A fitted model's guesses for known or invented materials.

With ML-r2SCAN meta-GGA, we obtain for Hf3Co2Ga (P4/mmm, tetragonal) an E_form of -0.41 eV per atom.